Estimated by a model fitted to DFT

Ca3BN3(110) [P4/mmm] covered by SeO2(100) [P4_2/mbc] was studied in ML-estimated r²SCAN+rVV10, where its ideal work of separation equals 0.98 J/m².

PtS(110) [P4_2/mmc] covered by RhSi(110) [P2_13] was studied in ML-estimated r²SCAN+rVV10 (remark: this method failed a lab check: work of separation), where its ideal work of separation equals 2.01 J/m².